Compound  Space group  Functional  Result
YZr3F15  C2/c  ML-r2SCAN and HSE06  high-frequency dielectric constant 2.4
monoclinic Lu₂MgWO₄N₂  No. 4  ML-r2SCAN and HSE06  high-frequency dielectric constant 4.8
Li2Tl2SeS3  C2  ML-HSEsol  high-frequency dielectric constant 5.7
rhombohedral Cu₂CdGe₃S₈  No. 166  ML-r2SCAN and HSE06  high-frequency dielectric constant 8
orthorhombic LaAgTeSe  No. 20  ML-r2SCAN and r2SCAN+rVV10  high-frequency dielectric constant 9
triclinic ScMnV₂O₆  No. 1  ML-r2SCAN+U and HSE06  high-frequency dielectric constant 5.3
triclinic Zn₂(TaO₄)(OH)  No. 2  ML-HSE06  high-frequency dielectric constant 3.3
orthorhombic La₁₀Cr₇As₇Se₁₉S₂₈  No. 43  ML-r2SCAN  high-frequency dielectric constant ε_∞ (r2SCAN) 7.8
monoclinic HAlO₂  No. 4  ML-r2SCAN  high-frequency dielectric constant 2.9
triclinic KB(SO₄)₂  No. 2  ML-HSE06  high-frequency dielectric constant 2.3
BaGd2ZnO5  I4/mcm  ML-HSE06  high-frequency dielectric constant 4.2
triclinic C₉H₁₀CoO₉  No. 2  ML-HSE06  high-frequency dielectric constant 2.9
monoclinic Sr₂Mn(SH)₆  No. 14  ML-HSE06  high-frequency dielectric constant 3.8
orthorhombic MgCoF₄  No. 65  ML-HSE06  high-frequency dielectric constant 2.1
tetragonal La₂GeWO₈  No. 82  ML-HSE06  high-frequency dielectric constant 3.9
monoclinic LiZr₂FeO₆  No. 11  ML-r2SCAN+U and HSE06  high-frequency dielectric constant 4.5
rhombohedral SrCa₆V₄O₁₇  No. 166  ML-r2SCAN  high-frequency dielectric constant 3.6
Sr7Pd4O15  Pc  ML-r2SCAN and HSE06  high-frequency dielectric constant 4.9
tetragonal TaOCl₃  No. 113  ML-HSE06  high-frequency dielectric constant 3.5
tetragonal MnP₃S₄O₁₆  No. 81  ML-r2SCAN+U and HSE06  high-frequency dielectric constant 2.7
tetragonal ZnAu₂SiS₄  No. 82  ML-HSE06  high-frequency dielectric constant 6.7
monoclinic P₂TeSe₂  No. 12  ML-r2SCAN and r2SCAN+rVV10  high-frequency dielectric constant 17
hexagonal La₃SmAg₄O₈  No. 194  ML-r2SCAN  high-frequency dielectric constant 4.4
Zn2Lu2S5  P63mc  ML-r2SCAN  high-frequency dielectric constant ε_∞ (r2SCAN) 5.8